Neural-network predictions for possibly hypothetical materials (not first-principles results).

ML-r2SCAN meta-GGA run on FHo3O12Se4 in P63mc, No. 186 finished: K0 = 60 GPa
ML-r2SCAN+rVV10 with HSE06 band edges run on Fm-3m PbSe(100)/Pnma LaInO3(100) junction finished: valence-band offset (PbSe minus LaInO3) = 2.62 eV
ML-HSE06 hybrid DFT run on rubidium palladium fluoride (Rb2PdF6) in Fm-3m, No. 225, B atom occupying a F lattice site (BF) (remark: further charges may be stable) finished: acceptor level (0/−) above Ev = 4.44 eV
ML-r2SCAN+rVV10 run on a-ZrO2–HfO2–Y2O3–TiO2 (40.7 mol% ZrO2, 35.2 mol% HfO2, 9.9 mol% Y2O3, 14.3 mol% TiO2) (remark: a learned potential made the glass) finished: formation energy = -3.69 eV/atom
ML-HSE06 + SOC run on MgTe/Cd0.875Mg0.125Te heterojunction grown on CdTe(110) (remark: this method failed a lab check) finished: conduction-band offset (Cd0.875Mg0.125Te minus MgTe) = -0.87 eV
ML-r2SCAN meta-GGA run on a-Si0.87Ti0.13O1.06N0.62 (remark: a learned potential made the glass) finished: estimated band gap Eg including band-tail states = 1.96 eV
ML-r2SCAN+rVV10 run on a-Sb5Te65Se30 (at.%) (remark: a learned potential made the glass) finished: material density = 5.45 g/cm3
ML-HSE06 hybrid DFT run on Al8BiP7 in F-43m finished: estimated band-gap energy = 1.35 eV
ML-r2SCAN+U+rVV10 run on NiBr2·2H2O in C2/m (remark: without LO-TO splitting) finished: ω_max(Γ) = 3600 cm-1
ML-HSE06 hybrid DFT run on C5H13NO in P212121, No. 19, (013) facet, from the bulk band edges finished: valence band maximum below the vacuum level = 6.59 eV
an ML model of a learned potential run on a-Si0.72Al0.21Ti0.07O1.09N0.54 finished: mass density ρm = 2.69 g/cm3
ML-r2SCAN meta-GGA run on scandium indium selenide (ScIn3Se6) in P-31m, No. 162, (0001) facet finished: valence band maximum below the vacuum level = 6.44 eV
ML-r2SCAN+rVV10 run on amorphous Si75Al18W7 oxynitride with 44% N (remark: a learned potential made the glass) finished: formation energy = -2.04 eV/atom
ML-HSE06 hybrid DFT run on potassium dysprosium oxide (KDyO2) in R3, No. 146, Sr atom occupying a K lattice site (SrK) (remark: further charges may be stable; 4f levels left out) finished: donor level (+/0) above Ev = 5.18 eV
ML-HSE06 hybrid DFT run on yttrium scandium chromium oxide (Y8Sc23CrO48) in P2, No. 3, Cl atom occupying an O lattice site (ClO) (remark: further charges may be stable) finished: donor level (+/0) above Ev = 4.01 eV
ML-r2SCAN+rVV10 run on C4H18N2O9P2Ag in P-1, No. 2 finished: K0 = 29.2 GPa
ML-r2SCAN+rVV10 run on Cl2HI18Li7Zr3 in R-3, No. 148, at a temperature of 300 K finished: lattice thermal conductivity κl in the absence of isotopic disorder = 0.44 W m⁻¹ K⁻¹
an ML model of a learned potential run on a-Ge7As29Te52S12 (at.%) finished: mass density ρm = 4.99 g/cm3
ML-r2SCAN with HSE06 band edges run on ordered In0.25Al0.75N in P-43m, No. 215, N interstitial (N_i), under the most favorable growth conditions for the defect (remark: further charges may be stable) finished: ΔHf (EF = E_VBM + Eg/2) = 4.94 eV
ML-r2SCAN meta-GGA run on titanium copper silicide (Ti2CuSi3) in Fmmm, No. 69, (110) facet finished: E_surf = 1.50 J/m2
ML-DFT (PBEsol) run on titanium niobium zinc nitride (Ti8Nb10Zn3N17) in C2/m, No. 12, (100) facet finished: E_surf = 1.44 J/m2
ML-r2SCAN meta-GGA run on NbIr6C5 in Immm finished: bare plasma frequency ωpl = 4.45 eV
ML-r2SCAN meta-GGA run on nickel zinc boride (Ni2ZnB2) in I4/mmm, No. 139 finished: estimated band-gap energy = 0.00 eV
ML-r2SCAN+rVV10 run on indium antimonide in P63/mmc, No. 194, (21-30) facet finished: work function = 4.44 eV
ML-r2SCAN+U run on Cd5O25P6V3 in C2/c, No. 15 finished: CBM effective mass = 17.1 m0
ML-r2SCAN meta-GGA run on niobium silicide (Nb6Si) in P63/mmc, No. 194 finished: estimated band-gap energy = 0.00 eV
ML-r2SCAN meta-GGA run on a-Ge37Si40S23 (at.%) (remark: a learned potential made the glass) finished: static relative permittivity εr = 15.1
ML-r2SCAN+rVV10 run on bilayer Ca2CuO2Br2 (remark: this method failed a lab check) finished: work of separation = 0.274 J/m2
ML-r2SCAN+rVV10 run on Be2GeP4Si in Cmm2, No. 35 finished: K0 = 97 GPa
ML-r2SCAN+U run on Rb3Cd2NiF9 in P-3m1 finished: estimated band-gap energy = 4.17 eV
ML-r2SCAN meta-GGA run on BaAcScZrO6 in C2/m (remark: without LO-TO splitting) finished: ω_max(Γ) = 761 cm-1
ML-HSE06 hybrid DFT run on Ba3Cl3Co11O22Zn2 in Cmcm, No. 63 finished: high-frequency dielectric constant ε∞ = 4.96